Estimated by a model fitted to DFT

ML-HSE06 predicts that Ca on Ga's site next to interstitial Na in β-Ga2O3 (C2/m) (remark: shallow levels aren't counted) has a transition level above valence band (+1/0) of 0.5 eV.